formula, symmetry, functional, estimated band gap [eV]
Ti3Co6Sn2Si, "I4/mmm, #139", ML-r²SCAN, 0.0